Estimates, from a fitted model

# ML-estimated formation enthalpy [eV per atom]; ML-estimated highest zone-center phonon frequency [cm⁻¹]; ML-estimated volume per atom [Å³]
Lu2Ta3Cl21 -1.76, 426, 27.2
MoCu2 (Fd-3m, #227) 0.10, 280, 12.89
Zr3Ru -0.36, 239, 20.4
Y6Ge2C3F10 -2.97, 808, 15.13
Tb3BiI3Br9 -1.62, 209, 35.6
CdLu2Na2O5 -2.76, 552, 13.16
LaFe 0.02, 215, 24.0
Na2Ca3Mg2Sb2As2 -0.94, 277, 26.8
Tb2Bi -0.83, 138, 28.9
Cs0.85Na0.15ReO4 -1.92, 993, 19.93
Fe4CoO7 -1.65, 666, 10.30
GeCuS2 (I-42d, #122) -0.43, 379, 19.13
Br2O5 0.03, 895, 15.94
Ta2Ti -0.02, 237, 18.02
NdYCrO6 (P-31c) -2.99, 883, 13.59
PdBr4 -0.26, 280, 28.5
KPd2F5 (Imma) -1.92, 540, 15.25
VO0.9696K0.0404 -2.23, 493, 9.69
Yb2B9Rh3 (Cmcm, #63) -0.57, 946, 10.01
In3FeO6 -1.86, 655, 12.16
Li4CoH6S6 -0.74, 2046, 14.99
S8.82Sb8Se0.18 (R-3m, #166) -0.28, 292, 25.3
LaMg6 -0.09, 284, 25.7
Cs3Zn3H6N5 -0.35, 2461, 15.54
Hf0.184Zr0.736Se -1.47, 239, 20.1
yttrium difluoride (YF2) (Fm-3m, #225) -3.75, 376, 14.50
Mg2B3 -0.19, 797, 10.74
ZrSm2 -0.05, 141, 29.9
La6In2Fe2Si3O21 -3.10, 937, 13.24
Sc3Al2 -0.48, 337, 20.9
YLa3 -0.05, 130, 35.7
manganese(IV) fluoride (MnF4) -2.33, 692, 12.35